Task: estimate the ML-HSE06 result for a missing phosphorus atom (v_P) in beryllium phosphide in Ia-3 (remark: further charges may be stable).
Answer: trap level Et − Ev (0/-1) 1.58 eV

Q: What does ML-HSE06 give for substitutional cobalt on the strontium site (Co_Sr) in SrSn3S4 in Pm (remark: further charges may be stable)?
A: The trap level Et − Ev (0/-1) is 0.67 eV.

Q: What does ML-r2SCAN with HSE06 band edges give for substitutional titanium on the niobium site (Ti_Nb) in lutetium niobate in P2/c (remark: further charges may be stable)?
A: The trap level Et − Ev (0/-1) is 1.01 eV.

Task: estimate the ML-HSE06 result for the phosphorus self-interstitial (P_i) in B7AsP6 in P3m1 (remark: further charges may be stable).
Answer: trap level Et − Ev (0/-1) 1.05 eV

Q: What does ML-HSE06 give for substitutional aluminum on the zirconium site (Al_Zr) in Mg4ZrN4 in P-1 (remark: further charges may be stable)?
A: The trap level Et − Ev (0/-1) is 0.66 eV.

Task: estimate the ML-HSE06 result for substitutional fluorine on the tellurium site (F_Te) in LaBi3Te6 in P21/m (remark: further charges may be stable).
Answer: trap level Et − Ev (0/-1) 0.87 eV

Q: What does ML-HSE06 give for Zn on Sn's site in Mg2SnSiAs4 in I-4 (remark: further charges may be stable)?
A: The trap level Et − Ev (0/-1) is 0.25 eV.

Q: What does ML-HSE06 give for substitutional nickel on the titanium site (Ni_Ti) in layered perovskite Ca3Ti2O7 (remark: further charges may be stable)?
A: The trap level Et − Ev (0/-1) is 1.52 eV.